Machine-learning estimates, not calculations

compound, symmetry, system, theory, remark, result
MgO, Fm-3m, nearest-neighbour configuration of a vacancy on the Mg sublattice and a vacant Mg site, surrogate HSE06, shallow levels aren't counted, -3/-4 ionization level above the VBM 2.49 eV
rhombohedral perovskite LaAlO3, -, Al_La-C_i complex, ML-predicted HSE06, shallow levels aren't counted, transition level above valence band (-1/-2) 4.11 eV
bulk 2H-MoS2, -, substitutional O on the S sublattice beside substitutional Ca on the Mo sublattice, ML-HSE06, shallow levels aren't counted, 0/-1 charge-state transition energy above the VBM 0.32 eV
beta-Ga2O3, C2/m, Ge on Ga's site next to interstitial Ga, ML-predicted HSE06, shallow levels aren't counted, +2/0 thermodynamic level (from VBM) 4 eV
wurtzite GaN, -, O on N's site next to interstitial Mn, estimated HSE06, shallow levels aren't counted, ε(+3/+2) − E_V 0.9 eV
wurtzite AlN, -, As on N's site next to Li on Al's site, ML-HSE06, shallow levels aren't counted, "-1/-2 level, VBM-referenced 3.18 eV"
anatase TiO2, -, F on the O sublattice in the first coordination shell of the Be_Ti substitutional defect, ML-predicted HSE06, shallow levels aren't counted, +1/-1 level relative to the VBM 1.14 eV
Si, -, vanadium interstitial complexed with a S substitutional, ML-predicted HSE06, shallow levels aren't counted, (+1/0) charge transition level above the VBM 0.92 eV